ML-r2SCAN on a learned potential's paths gives B migration by the vacancy mechanism in CoB in Cmcm (path: the easiest) a barrier height for migration of 0.90 eV.
ML-r2SCAN+rVV10 on a learned potential's paths predicts that Se diffusing interstitially in Se3 V2 in P4 (path: the easiest) has a barrier height for migration of 0.24 eV.
ML-r2SCAN on a learned potential's paths gives Sn migration by the vacancy mechanism in Na3Sn2 in R-3m (path: the easiest) a barrier height for migration of 0.60 eV.
ML-r2SCAN on a learned potential's paths gives O migration by the vacancy mechanism in Rb7HoUO8 in P21 (charge: -2, path: the easiest) a barrier height for migration of 0.84 eV.
ML-r2SCAN on a learned potential's paths predicts that O vacancy (V_O) diffusion in Au2 La4 O1 in I4/mmm (path: the easiest) has a barrier height for migration of 1.92 eV.
ML-r2SCAN on a learned potential's paths predicts that In vacancy (V_In) diffusion in Ag5 In2 La1 in P2₁/m (path: the easiest) has a barrier height for migration of 0.76 eV.
ML-r2SCAN+rVV10 on a learned potential's paths predicts that Te diffusing interstitially in Ca1 Hg1 Te2 in P4̄m2 (path: the easiest) has a barrier height for migration of 0.21 eV.
ML-HSE06 on a learned potential's paths gives O vacancy (V_O) diffusion in In3 La1 O6 in Ia3̄ (ion charge: -2, path: the easiest) a barrier height for migration of 0.69 eV.
ML-HSE06 on a learned potential's paths gives N vacancy (V_N) diffusion in C₁₁H₉N₃O₄ in P2₁/m (ion charge: 3, path: the easiest) a barrier height for migration of 1.08 eV.
ML-HSE06 on a learned potential's paths gives Zn migration by the vacancy mechanism in Zn4Ta2O9 in C2/c (charge: 3, path: the easiest) a barrier height for migration of 0.64 eV.
ML-r2SCAN+U on a learned potential's paths gives O vacancy (V_O) diffusion in orthorhombic yttrium nickelate perovskite (path: the easiest) a barrier height for migration of 0.86 eV.
ML-HSE06 on a learned potential's paths gives Mg vacancy (V_Mg) diffusion in Mg1 O6 Te1 Zn2 in C2/c (ion charge: 2, path: the easiest) a barrier height for migration of 1.72 eV.
ML-HSE06 on a learned potential's paths gives Ac vacancy (V_Ac) diffusion in Ac2 Ge2 O11 Ra1 Te1 in Fd3̄m (ion charge: 3, path: the easiest) a barrier height for migration of 3.25 eV.
ML-r2SCAN+rVV10 on a learned potential's paths predicts that Ge vacancy (V_Ge) diffusion in germanium monosulfide in Fm3̄m (ion charge: 2, path: the easiest) has a barrier height for migration of 1.11 eV.
ML-r2SCAN on a learned potential's paths gives O vacancy (V_O) diffusion in Li1 Nb1 O5 Ti1 in Pnma (ion charge: -2, path: the easiest) a barrier height for migration of 0.68 eV.
ML-r2SCAN on a learned potential's paths gives K vacancy (V_K) diffusion in Cr2 In1 K1 O8 in R3̄ (ion charge: 2, path: the easiest) a barrier height for migration of 1.42 eV.